# Neural-network predictions for possibly hypothetical materials (not first-principles results)

When C16Sc4Sn11 (No. 139) is calculated with ML-DFT-r2SCAN, the formation enthalpy is 0.07 eV/atom.

When InSi3Te3Ru3 (P-31m) is calculated with ML-r2SCAN-L, the formation enthalpy is -0.28 eV/atom.